Estimates, from a fitted model

Columns: ML-estimated fundamental gap [eV]; ML-estimated heat of formation [eV atom⁻¹]; ML-estimated elastic modulus [GPa]
Cu8GeO6: 1.92 -0.81 53
LiCuHgGeSe₄: 1.05 -0.50 50
Eu0.4SnS1.6: 1.21 -1.02 55
Ge₀.₉₂Sn₀.₀₈Te: 0.63 -0.21 50
Sb₁₃Br₃S₁₇ (space group P6₃, No. 173): 1.66 -0.34 36
Al₀.₅₃In₀.₄₇As: 1.62 -0.45 90
BaI₁.₆Ag₀.₄: 3.44 -1.74 28
Sr₀.₉₉₄Nd₀.₀₀₆O: 5.76 -3.08 140
Nb2K0.3Tl2.7CuSe12: 0.92 -0.51 33
NiZnAs₂O₇ (space group P-1, No. 2): 3.81 -1.53 130
BaRh₄In₂Ge₄ (space group I-42m, No. 121): 0.42 -0.60 140
B₅AlH₆C₂Cl₄: 5.07 -0.54 17
Rb2Ta4AgPO14: 3.68 -2.72 140
Ag₀.₂Li₀.₈Cu₂SbS₄: 1.37 -0.47 58
KYSiSe₄: 2.72 -1.43 34
RbSb(SO₄)₂: 4.62 -1.67 35
SrBeGeSe₄: 2.46 -1.09 52
Ga₀.₄B₀.₆N (space group P6₃mc, No. 186): 5.10 -0.95 430
LiGaGe1.5Si0.5Se6: 2.49 -0.68 43
Mg₂SeO: 4.36 -2.25 130
NiO₀.₉₅Se₀.₀₅: 3.44 -1.23 220
PrMgPO: 2.17 -2.31 140
AsPLi0.99Pd0.01: 1.37 -0.41 56
RbFeBr₃: 2.84 -1.34 20
Sn₀.₀₂Ge₀.₉₈S: 1.57 -0.36 50
Ce₀.₂Nd₁.₈CuO₄: 1.82 -2.94 180
Ga₀.₂₅In₀.₇₅Se: 1.27 -0.60 41
LiSnPS₄: 2.48 -0.66 33
NaDyS3: 2.39 -1.62 50
Li₇TaN₄: 3.24 -0.89 150
TaAg₃Hg₃Se₃Br₈: 2.06 -0.59 22
Hg₆AsSb₃S₁₂: 1.96 -0.25 31